Estimates, from a fitted model

Columns: ML-estimated forbidden gap [electronvolts]; ML-estimated enthalpy of formation ΔH_f [eV/atom]; ML-estimated linear thermal expansion coefficient [10⁻⁶/K]; ML-estimated Debye temperature [K]
B4 Be4 K2 O11 7.5 -2.80 16.1 549
H5C11ClF2 2.3 -0.15 31.8 261
GeS1.52Te0.48 2.4 -0.36 11.6 194
Br14 Cs4 H2 Pd3 Sn1 1.5 -1.09 34.9 111
Ag0.65Bi0.18Sb0.27I2 1.7 -0.33 26.2 110
Au1 Br6 Cs2 Na1 1.5 -1.29 39.5 121
Li1 Nb3 O12 Y4 1.8 -3.36 9.2 492
Ag2P2PdSe6 1.5 -0.25 15.3 158
GaAs0.9Bi0.1 0.8 -0.36 6.1 311
Mg9 N8 Sm2 2.6 -1.11 11.0 593
Ag1 Nb1 O7 S2 [Cmcm, #63] 3.0 -1.63 14.2 333
H1 Na4 S2 Se1 Tl3 1.8 -0.69 27.6 154
Ba4 Co1 Cu4 O13 Si2 2.0 -2.32 11.1 343
Sn0.73Mn0.27O2 2.6 -1.91 5.0 561
C4 Hg1 N6 [Pnma, #62] 4.2 0.59 23.0 165
CoSbSCl2 1.7 -0.70 18.9 216
Li0.7Zn0.1Ge1.9Ga0.3N3 [Cmc21, #36] 3.6 -0.48 6.1 615
Ag1 Ga2 Sb1 Te2 [I-4m2, #119] 0.73 -0.28 8.0 203
LiCdAs 0.60 -0.55 17.9 299
Sr3Ti1.8V0.2O5F4 3.1 -3.64 13.4 418
RbAg2.96Cu0.04Se2 0.9 -0.50 27.9 155
sodium tetrabromoaluminate 5.7 -1.57 31.3 136
Cs1 In5 Se8 1.9 -0.77 14.1 164
Na1 O7 P1 Se2 5.1 -1.61 22.7 340
Mg1 P3 Si1 Y1 1.7 -0.91 7.5 407
Ho1 I1 O1 4.5 -3.01 17.5 203
Cl6 Cs2 In1 K1 4.8 -2.01 32.5 172
SmBeSe3Br 1.9 -1.37 15.9 204
Sr2B6H4O13 6.7 -2.47 16.7 463
Mg0.2Mn0.8SiN2 3.7 -1.09 4.9 704
CuIn0.2Al0.8Se2 [I-42d, #122] 2.2 -0.72 8.7 262
Nd1 Pd1 Sb1 0.37 -1.19 13.5 235